SiSb (R-3m), (0001) surface plane, from the bulk band edges by ML-r2SCAN+rVV10 -> ionization potential (IP) 4.4 eV
Cu<sub>2</sub>GaTa<sub>3</sub>SiO<sub>13</sub> (C2) by ML-QSGW -> estimated bandgap energy 5.3 eV
MnTe<sub>6</sub>O<sub>13</sub> (R-3), (3-1-21) surface plane by ML-r2SCAN+U -> ionization potential (IP) 5.1 eV
Si<sub>2</sub>O<sub>3</sub> (R-3c), neutral missing oxygen atom, oxygen-rich environment by ML-DFT (r2SCAN) -> ΔE<sub>f</sub> 6.1 eV
Ba2(AsO4)F (C2/m) by ML-r2SCAN+rVV10 -> estimated bandgap energy 5.1 eV
Zn2Ti3O8 (P4332) by ML-r2SCAN, without spin-orbit coupling, averaged at 300 K, over all directions -> ⟨m<sub>h</sub>*⟩ 5 m_e
a-Fe<sub>49</sub>Zr<sub>34</sub>Si<sub>17</sub> (at.%, ρ = 3.075 g/cm³) by ML-r2SCAN+rVV10 (remark: a learned potential made the glass) -> elastic modulus 190 GPa
CoCs<sub>3</sub>F<sub>5</sub> (I4/mcm) by ML-r2SCAN+U and HSE06 -> static dielectric constant ε<sub>0</sub> 8
PbSrAs<sub>4</sub> (Pm) by ML-r2SCAN+rVV10 -> estimated bandgap energy 0.0 eV
Sn<sub>6</sub>V<sub>8</sub>Ba<sub>5</sub>O<sub>37</sub> (P2/c) by ML-hybrid DFT (HSE06) -> high-frequency relative permittivity 3.5
non-crystalline Ga<sub>11</sub>Ge<sub>32</sub>Te<sub>43</sub>Se<sub>14</sub> (at.%) by ML-r2SCAN+D3 (remark: a learned potential made the glass) -> per-atom formation energy -0.1 eV per atom
Co<sub>5</sub>Pr<sub>9</sub>SiGe<sub>6</sub> (Immm), (013) surface plane by ML-DFT (r2SCAN) -> E<sub>vac</sub> − E<sub>F</sub> 3.1 eV